Compound & Symmetry & Case & Method & Remark & Result \\
\hline
NbDyO$_4$ & C2/c, monoclinic & - & ML-r2SCAN+U & - & effective mass of holes 2.19 m_e \\
Sn$_2$GaFe$_3$ (10$\bar{1}$2) surface & P6/mmm, hexagonal & - & ML-DFT-r2SCAN & - & specific surface energy 1.32 J m⁻² \\
interface of In$_{0.5}$Al$_{0.5}$As$_{0.9375}$P$_{0.0625}$ with In$_x$Al$_{1-x}$As (x = 0.3125) on InP(110) & - & - & ML-HSE06+SOC & this method failed a lab check & conduction band step from In$_{0.5}$Al$_{0.5}$As$_{0.9375}$P$_{0.0625}$ to In$_{0.3125}$Al$_{0.6875}$As 0.19 eV \\
W$_6$SrBaO$_{20}$ & P2$_1$/c, monoclinic & - & ML-HSE06, on the structure from r2SCANh & - & high-frequency dielectric constant (HSE06) 4.07 \\
P63/mmc Zr(10-10) on Pna21 CdP2(100) & - & - & ML-r2SCAN+rVV10 with HSE06 band edges & this method failed a lab check & Schottky barrier to the conduction band 0.89 eV \\
Mn$_2$Br$_3$F & C2/m, monoclinic & - & ML-r2SCAN+U & - & estimated electronic band gap 3.58 eV \\
BaAl$_2$O$_7$In$_2$ & R32, rhombohedral & H$_\text{i}$ center, under the most favorable growth conditions for the defect & ML-r2SCAN with HSE06 band edges & further charges may be stable & formation energy (E$_F$ = E$_g$/2) 0.07 eV \\
Ga$_{41}$Se$_{50}$S$_9$ glass & - & - & an ML model of a learned potential & - & density (d) 4.33 g/cm³ \\
wurtzite-stannite CdCu$_2$SiS$_4$ & - & In$_\text{Cd}$ center & ML-DD-RSH-CAM & further charges may be stable & trap level E$_t$ − E$_v$ (0/+1) 2.12 eV \\
CsSiVO5 & Pna21 & - & ML-DFT-r2SCAN & - & bulk modulus 31.9 GPa \\
Hg$_2$Sn$_3$Rb$_3$Cs$_3$S$_{15}$ & Pm, monoclinic & - & ML-r2SCAN+rVV10 & - & estimated electronic band gap 2.04 eV \\
MoTl$_2$Cl$_6$ (101) surface & I4/mmm, tetragonal & from the bulk band edges & ML-DFT-HSE06 & - & ionization energy 6.83 eV \\